## CdO2 (space group C2/c, monoclinic)
ML-r2SCAN0 results
predicted band gap: 4.41 eV

## CsGeInCl6 (space group P312, trigonal)
ML-r2SCAN+U+rVV10 results
energy of formation: -1.45 eV per atom

## orthorhombic Zn2SnO4(010) [spinel (110)] covered by tetragonal Ti5Si4(001)
ML-r2SCAN+rVV10 with HSE06 band edges results
remark: this method failed a lab check
electron barrier: -0.01 eV

## YZr4N4 (space group Cm, monoclinic), (021) surface
ML-RPBE results
adsorption energy of O by RPBE: -2.90 eV